Values estimated by a neural network for real and hypothetical materials.

Q: What does ML-r2SCAN+rVV10 give for the (001) face of CuY2SbTe2 [P2/m, monoclinic]?
A: The work function is 5.0 eV.

Task: estimate the ML-r2SCAN+rVV10 result for Ba2Sr2BeO5 [Cmcm, orthorhombic].
Answer: hole mass 2.1 m_e

Task: estimate the ML-r2SCAN+rVV10 result for bismuth oxyfluoride (001)/CaGe2O5(10-1) (remark: this method failed a lab check).
Answer: work of separation 0.8 J/m²

Task: estimate the ML-r2SCAN result for Pd3Ag4Bi [I4/mmm, tetragonal].
Answer: shear modulus 27 GPa

Task: estimate the ML-r2SCAN+rVV10 result for Rb2LaScSe4 [P2_1/c, monoclinic].
Answer: electron effective mass 1.1 m_e

Q: What does an ML model of a dielectric-dependent hybrid + spin-orbit coupling give for the junction between β-AlGaO3 and β-Al0.25In0.25Ga1.5O3 on a (−201) β-Al1.25In0.25Ga0.5O3 substrate (remark: this method failed a lab check)?
A: The electron barrier from the first layer into the second is -0.8 eV.

Q: What does ML-r2SCAN with hybrid band edges give for a Be0.9In0.1O1.05/silicon stack (remark: a learned potential made the glass; this method failed a lab check)?
A: The electron barrier is 1.5 eV.

Q: What does ML-r2SCAN+rVV10 give for the (100) face of Na2CeCl6 [P-42_1m, tetragonal]?
A: The surface energy is 0.2 J/m2.

Q: What does ML-r2SCAN give for a gallium/beryllium telluride (001) stack?
A: The interface energy is 0.4 J/m².

Task: estimate the ML-r2SCAN result for a crystalline MoTaN2 electrode on hafnium silicate (remark: a learned potential made the glass; this method failed a lab check).
Answer: effective work function 4.9 eV

Q: What does ML-r2SCAN give for La2Na3 [Fdd2, orthorhombic]?
A: The plasma frequency is 1.4 eV.

Q: What does ML-r2SCAN give for Cs6Np2ZnHg3Se12 [C2/m, monoclinic]?
A: The hole mass is 4 m_e.

Task: estimate the ML-r2SCAN result for Rb2Au3 [Immm].
Answer: shear modulus 15 GPa

Q: What does an ML model of a dielectric-dependent hybrid + spin-orbit coupling give for Ba0.5Ca0.5Hf0.25Sn0.75O3/Ba0.5Pb0.5SnO3 on LaScO3(001) (remark: this method failed a lab check)?
A: The hole barrier from the first layer into the second is -0.7 eV.

Q: What does ML-r2SCAN+rVV10 with HSE06 band edges give for Zn(0001) on PbF2(110) (fluorite structure)?
A: The electron barrier is 2.1 eV.

Q: What does ML-HSE06 give for Bi4Ta2O11 [C2]?
A: The predicted band gap is 4.0 eV.